Machine-learning estimates for materials that may not exist (not first-principles results)

formula	theory	remark	W_sep [J/m2]
Re (0001) in contact with W-ended CuAl2-structured W2B (001)	ML-r2SCAN+rVV10	this method failed a lab check	6.1
CuAu(101) on MoB2(01−12) (rhombohedral MoB2 structure)	ML-r2SCAN+rVV10	this method failed a lab check	2.9
In (101) in contact with Ca-ended orthorhombic perovskite-structured CaSnO3 (010)	ML-r2SCAN+rVV10	this method failed a lab check	0.7
Pb (001) in contact with CrB-structured VB (101)	ML-r2SCAN+rVV10	this method failed a lab check	1.8
TiAl (101) in contact with monoclinic tungsten trioxide-structured WO3 (010)	ML-r2SCAN+rVV10	this method failed a lab check	2.3
Co(0001) on MoO2(100) (tugarinovite structure)	ML-r2SCAN+rVV10	this method failed a lab check	1.9
Au(001) on Y2SiO5(001) (X2 oxyorthosilicate structure)	ML-r2SCAN+rVV10	this method failed a lab check	0.8
Fe(110) on ZnF2(110) (rutile structure)	ML-r2SCAN+rVV10	this method failed a lab check	1.0
Pb (001) in contact with matlockite-structured BiOCl (001)	ML-r2SCAN+rVV10	this method failed a lab check	0.3
Os(0001) on ZnO(11−20) (wurtzite structure)	ML-r2SCAN+rVV10	this method failed a lab check	1.8
Sn(100) on WSi-ended W5Si3(110) (W5Si3 structure)	ML-r2SCAN+rVV10	this method failed a lab check	2.6
Ag (001) in contact with MnP-structured NiSi (210)	ML-r2SCAN+rVV10	this method failed a lab check	2.2
W (110) in contact with rutile-structured ZnF2 (100)	ML-r2SCAN+rVV10	this method failed a lab check	1.6
Nb (110) in contact with scheelite-structured HfGeO4 (001)	ML-r2SCAN+rVV10	this method failed a lab check	2.7
Cd (0001) in contact with SrO-ended cubic perovskite-structured SrTiO3 (001)	ML-r2SCAN+rVV10	this method failed a lab check	0.6
Na(110) on Mo2C(111) (ζ-Fe2N structure)	ML-r2SCAN+rVV10	this method failed a lab check	1.4
Ru (0001) in contact with Ta-ended 211 MAX-structured Ta2AlC (0001)	ML-r2SCAN+rVV10	this method failed a lab check	6.1
Pt (001) in contact with rock salt-structured VC (001)	ML-r2SCAN+rVV10	this method failed a lab check	3.3
Mo (110) in contact with K2NiF4-structured Sr2TiO4 (001)	ML-r2SCAN+rVV10	this method failed a lab check	1.2
W(110) on SnO(001) (litharge structure)	ML-r2SCAN+rVV10	this method failed a lab check	1.9
Na (110) in contact with tugarinovite-structured MoO2 (100)	ML-r2SCAN+rVV10	this method failed a lab check	1.4
Fe(110) on ZrO2(111) (baddeleyite structure)	ML-r2SCAN+rVV10	this method failed a lab check	1.7
Cu3Au (111) in contact with zircon-structured HfSiO4 (100)	ML-r2SCAN+rVV10	this method failed a lab check	0.8
Ni (111) in contact with CrB-structured NbB (010)	ML-r2SCAN+rVV10	this method failed a lab check	4.7